Machine-learning estimates, not calculations

a bcc Ta (100)/tetragonal Nb4N5 (100) stack was studied in ML-predicted r²SCAN+rVV10, where its ideal work of separation (W_sep) equals 3.59 J m-2.
Within ML-predicted r²SCAN+rVV10, a tetragonal SnO2 (110)/SnSe (010) (Cmcm) stack is found to have an ideal work of separation (W_sep) of 0.8 J m-2.
RuAl (110)/YVO4 (100) (zircon structure) was studied in ML-predicted r²SCAN+rVV10 (remark: this method failed a lab check: a work of adhesion's change between two substrates), where its separation work equals 0.95 J m-2.
a cubic LuMg (110)/fluorite CaF2 (110) stack was studied in ML-predicted r²SCAN+rVV10 (remark: this method failed a lab check: work of separation), where its ideal work of separation (W_sep) equals 1.16 J m-2.
a fcc Au (111)/cubic SrF2 (110) stack was studied in ML-predicted r²SCAN+rVV10 (remark: this method failed a lab check: work of separation), where its ideal work of separation (W_sep) equals 0.46 J m-2.
a bcc V (100)/orthorhombic CaTiO3 (100) stack was studied in ML-predicted r²SCAN+rVV10 (remark: this method failed a lab check: work of separation), where its ideal work of separation (W_sep) equals 2.8 J m-2.
a delafossite PtCoO2 (11-20)/cubic SiGe (110) stack was studied in ML-predicted r²SCAN+rVV10 (remark: this method failed a lab check: work of separation), where its ideal work of separation (W_sep) equals 2.23 J m-2.
a hexagonal TiB2 (10-11)/cubic Nb3Pt (110) stack was studied in ML-predicted r²SCAN+rVV10, where its ideal work of separation (W_sep) equals 4.48 J m-2.
Within ML-predicted r²SCAN+rVV10, P4/mmm TiAl(001) on P-3m1 Ce2N2Se(01-11) (remark: this method failed a lab check: work of separation) is found to have an ideal work of separation (W_sep) of 2.88 J m-2.
Within ML-predicted r²SCAN+rVV10, Pnma Ni2Si(001) on P4/mbm Hf3Ge2(100) is found to have an ideal work of separation (W_sep) of 4.28 J m-2.
Within ML-predicted r²SCAN+rVV10, a body-centered tetragonal In (101)/rhombohedral CrCl3 (0001) stack (remark: this method failed a lab check: work of separation) is found to have an ideal work of separation (W_sep) of 0.26 J m-2.
Within ML-predicted r²SCAN+rVV10, P213 CoSi(110) on Pm-3n Mo3Si(110) is found to have an ideal work of separation (W_sep) of 4.76 J m-2.
Within ML-predicted r²SCAN+rVV10, a cubic RuAl (110)/rhombohedral GeTe (11-20) stack (remark: this method failed a lab check: work of separation) is found to have an ideal work of separation (W_sep) of 2.85 J m-2.
Within ML-predicted r²SCAN+rVV10, I41/amd Zr9S2(101) on Pnnm Pd2B(101) is found to have an ideal work of separation (W_sep) of 3.72 J m-2.
Within ML-predicted r²SCAN+rVV10, P-43m Cu3NbS4(110) on P-62m NaO(10-10) is found to have an ideal work of separation (W_sep) of 0.9 J m-2.
a fcc Au (111)/orthorhombic TiGe2 (001) stack was studied in ML-predicted r²SCAN+rVV10, where its ideal work of separation (W_sep) equals 2.26 J m-2.